At the ML-r2SCAN level, the (112) surface of DyTaBi2 [Pnma] shows a surface energy per unit area of 0.75 J m-2.

According to ML-r2SCAN, Ti₄MoGe₃ [P6₃22, #182] has a formation enthalpy of -0.61 eV atom⁻¹.

At the ML-r2SCAN level, a neutral B vacancy in Dy3B2N5 [P21/c] (B-rich) shows a formation enthalpy of 5.53 eV.

At the ML-HSE06 level, substitutional oxygen on the tellurium site in ordered CdTe₀.₅Se₀.₅ [I4̄2d, #122] (remark: further charges may be stable) shows a (0/+) CTL above the VBM of 0.01 eV.

According to ML-r2SCAN, RhGa on GaAs(001) has a specific interfacial energy of 1.07 J m-2.

According to ML-r2SCAN+rVV10, the (112) surface of SrAg6Ge2 [P4/mmm] has a surface energy per unit area of 1.08 J m-2.

According to ML-r2SCAN+U, Gd2Fe3MoPd2O13 [P21] has a formation enthalpy of -2.02 eV atom⁻¹.

At the ML-r2SCAN level, largely disordered PbTa deposited on amorphous Al₂O₃ (remark: a learned potential made the glass) shows an unrelaxed work of adhesion of 0.59 J m-2.

At the ML-r2SCAN with HSE06 band edges level, an arsenic-site vacancy in KZn₄Sb₃As₆ [C222₁, #20] (in the growth that favours it most) (remark: further charges may be stable) shows an E_form (EF at midgap) of 1.38 eV.

According to ML-r2SCAN, Zr₂Ti₂C₃ [R3̄m, #166] has a shear modulus of 110 GPa.

At the ML-r2SCAN+rVV10 level, FrHgIrCl6 [P312] shows a predicted bandgap energy of 2.14 eV.

According to ML-r2SCAN+rVV10, the (100) surface of CuInGeTe4 [I-4] has an E_vac − E_VBM of 4.99 eV.

According to ML-r2SCAN, NbPt deposited on amorphous SiO₂ (remark: a learned potential made the glass; this method failed a lab check) has an EWF of 4.32 eV.

According to ML-r2SCAN with HSE06's shift, InSiSeS glass (atomic ratio In:Si:Se:S = 28:5:27:40) (remark: a learned potential made the glass; this method failed a lab check) has a predicted E_Tauc of 1.75 eV.

According to ML-r2SCAN, the Ni–SiGe (001) interface has a specific interfacial energy of -0.77 J m-2.

At the ML-r2SCAN+rVV10 with HSE06 band edges level, monolayer ZrS3 on Mo(111) (remark: this method failed a lab check) shows an electron Schottky barrier of 0.03 eV.

At the ML-r2SCAN level, Y₆Ir₅Si [Immm, #71] shows a plasma frequency of 3.73 eV.

According to ML-r2SCAN, the (110) surface of Ba2BeSi2O7 [C2/c] has an E_vac − E_VBM of 6.07 eV.

At the ML-r2SCAN level, W₃Bi deposited on amorphous ZrO₂ (remark: a learned potential made the glass) shows an unrelaxed work of adhesion of 0.37 J m-2.

According to ML-r2SCAN, Bi₂O₂(MoO₄) [Ccce, #68] (at 300 K) has an isotopically pure lattice thermal conductivity of 1.67 W/mK.

According to ML-r2SCAN, a neutral silicon-site vacancy in FeCoSi [Pnma, #62] (Si-rich) has a formation enthalpy of 2.20 eV.

According to ML-r2SCAN, a neutral magnesium-site vacancy in Mg₂Ag₅Co₅ [C2/m, #12] (Mg-rich) has a formation enthalpy of 1.47 eV.

At the ML-r2SCAN and r2SCAN+rVV10 level, RbSb [P212121] shows a static εr of 10.1.

According to ML-r2SCAN, Ru₂Au₄Ga [C2/m, #12] has a plasma frequency of 3.99 eV.

At the ML-r2SCAN+rVV10 with HSE06 band edges level, Si₂CN₄ (100) [Aea2] grown on KAuO₂ (010) [Pmmm] shows a valence band offset (Si₂CN₄ relative to KAuO₂) of -2.68 eV.

At the ML-r2SCAN+rVV10 level, the FeTe homobilayer (remark: this method failed a lab check) shows an interlayer separation energy of 0.324 J m-2.

According to ML-r2SCAN, quasi-harmonic to first order, MgAl₃InNi₂₁ [P6₃mc, #186] has an αV/3 at room temperature (r2SCAN) of 11.7 ×10⁻⁶ K⁻¹.

According to ML-r2SCAN, crystalline Ru3Zr on amorphous Al2O3 with 4.5 O/nm² between them (remark: a learned potential made the glass; this method failed a lab check) has an EWF of 4.51 eV.

According to ML-r2SCAN, the (110) surface of Zn2HfO4 [P4122] has a surface energy per unit area of 1.15 J m-2.

At the ML-r2SCAN level, glassy CoTaB (atomic ratio Co:Ta:B = 52:18:30) (remark: a learned potential made the glass) shows a formation energy of -0.12 eV atom⁻¹.

According to ML-r2SCAN, Rb₂Li₂PuO₄ [Imma, #74] has a formation enthalpy of -2.31 eV atom⁻¹.

According to ML-r2SCAN, the (10-10) surface of NaPtGa2 [P-3m1] has an E_vac − EF of 3.18 eV.